# Approximate values from a learned model for possibly hypothetical materials (not simulated directly)

With ML-r²SCAN+rVV10, we obtain for the neutral S vacancy (V_S) in CuS2Sm [P21/c] (S-rich conditions) an E_form of 3.68 eV.
With ML-r²SCAN and HSE06, we obtain for CaB2H8 [C2] an electronic dielectric constant of 2.65.
With ML-r²SCAN+rVV10, we obtain for LaLi2NpTe4 [P2/m] a CBM effective mass of 0.48 m_0.
Calculations on a SnF3 (111)/WSe2 (0001) heterostructure, lattice match 2 with ML-r²SCAN+rVV10 with HSE06 band edges yield a valence band offset ΔEv (positive if lower in WSe2) of -2.16 eV.
With ML-r²SCAN with HSE06 band edges, we obtain for a film of Nb3Os on GaN (0001) (remark: this method failed a lab check) an n-type Schottky barrier of 0.66 eV.
With ML-r2SCAN meta-GGA, we obtain for Ba3BiO6Rb [R-3c] (remark: without LO-TO splitting) a highest Γ-point phonon frequency of 534 cm⁻¹.
Calculations on an YGa0.75Sc0.25O3/LaAl0.75Ga0.25O3 heterostructure, strained to YGa0.75Sc0.25O3 (001) with an ML model of a dielectric-dependent hybrid + SOC (remark: this method failed a lab check) yield a conduction band offset ΔEc (positive if lower in YGa0.75Sc0.25O3) of -0.69 eV.
Calculations on the neutral Sr vacancy (V_Sr) in Ge2Lu4O5Sr3Te8 [Pnma] (Sr-rich conditions) with ML-r2SCAN meta-GGA yield an E_form of 6.20 eV.
With ML-HSE06 + SOC, we obtain for In0.125Al0.4375Ga0.4375P/GaP on GaAs0.8125P0.1875(001) (remark: this method failed a lab check) a conduction band offset ΔEc (positive if lower in In0.125Al0.4375Ga0.4375P) of 0.04 eV.
Calculations on amorphous 49.2ZnO-21.9BaO-19.7SnO2-9.3La2O3 (mol%) with ML-r2SCAN meta-GGA (remark: a learned potential made the glass) yield a low-frequency dielectric constant of 15.7.
With ML-r²SCAN+rVV10, we obtain for a CuAu (101) coating on MgF2 (110) (remark: this method failed a lab check) an interfacial cleavage energy of 0.53 J m⁻².
Calculations on AgMg(110) on ScPO4(100) (zircon structure) with ML-r²SCAN+rVV10 (remark: this method failed a lab check) yield an interfacial cleavage energy of 0.73 J m⁻².
With ML-r²SCAN+rVV10, we obtain for amorphous 45Ta2O5-26GeO2-21.4SnO2-7.6Al2O3 (mol%) (remark: a learned potential made the glass) a mass per unit volume of 6.55 g/cm³.
With ML-r²SCAN+rVV10, we obtain for the (001) facet of MnP2Sr [I4/mmm] a WF of 4.45 eV.
Calculations on Ce at the Lu position (Ce_Lu) in AtLuO [P4/nmm] with ML-HSE06 hybrid DFT (remark: further charges may be stable) yield a (+/0) CTL above the VBM of 1.11 eV.
Calculations on interstitial Se diffusion in Ga3InSe5 [P1] (path: the easiest) with ML-r²SCAN+rVV10 on a learned potential's paths yield a migration energy of 0.61 eV.
With ML-r²SCAN+rVV10, we obtain for Cl4Cs2F2Ta [C2/m] (remark: without LO-TO splitting) a highest Γ-point phonon frequency of 548 cm⁻¹.
With ML-HSE06 hybrid DFT, we obtain for Fr5H6Rb [C2/m] a predicted bandgap of 2.81 eV.
Calculations on CaMg2Bi2 (0001) covered by TaB2 (10-11), lattice match 2 with ML-r²SCAN+rVV10 with HSE06 band edges (remark: this method failed a lab check) yield an n-type Schottky barrier of 0.67 eV.
With ML-r²SCAN+rVV10 with HSE06 band edges, we obtain for a CaF2 (111)/YCuS2 (100) heterostructure a valence band offset ΔEv (positive if lower in YCuS2) of -4.80 eV.
Calculations on Ca8P5Se [I-4] with ML-r²SCAN+rVV10, from the Fermi surface yield a ⟨ωp⟩ of 1.60 eV.
Calculations on La2P2Pd [P63/mmc] with ML-r2SCAN meta-GGA yield a shear modulus of elasticity of 43.5 GPa.
With ML-r2SCAN meta-GGA, we obtain for a-Si0.42Sr0.41La0.17O1.058N0.298 (remark: a learned potential made the glass) a predicted bandgap energy with band tails included of 2.97 eV.
Calculations on a two-layer YGaF slab with ML-r²SCAN+rVV10 (remark: this method failed a lab check) yield a reversible work of separation per unit interface area of 0.336 J m⁻².
Calculations on the (001) facet of Cl3NiRb [Pnc2] (from the bulk band edges) with ML-r²SCAN+U+rVV10 yield an ionization potential of 6.57 eV.
With ML-HSE06 with spin-orbit coupling where it matters, over all directions, we obtain for Al3O7P [R3m] a CBM effective mass of 0.45 m_0.
Calculations on Cl5CsK2Pb [Immm] with ML-r²SCAN+rVV10 yield a CBM effective mass of 0.67 m_0.
With ML-r2SCAN meta-GGA, we obtain for AlCu8 [I4/mmm] a shear modulus of elasticity of 52 GPa.
Calculations on P63/mmc Co(10-10) on Immm Rb2PtS2(001) with ML-r²SCAN+rVV10 with HSE06 band edges (remark: this method failed a lab check) yield an n-type Schottky barrier of 1.84 eV.
Calculations on a Sn (100) coating on KBr (110) with ML-r²SCAN+rVV10 (remark: this method failed a lab check) yield an interfacial cleavage energy of 0.28 J m⁻².
With ML-r²SCAN+D4, we obtain for the (101) facet of O5SeTi [Pnma] an ionization potential of 8.17 eV.
Calculations on amorphous 72.6SiO2-27.4Y2O3 (mol%) with ML-HSE06 hybrid DFT (remark: a learned potential made the glass) yield a predicted bandgap energy with band tails included of 5.75 eV.